Properties predicted by machine learning for real and hypothetical materials.

## amorphous Si0.66P0.34O1.25N0.61
ML-r²SCAN results
remark: a learned potential made the glass
static dielectric constant ε_0: 5.30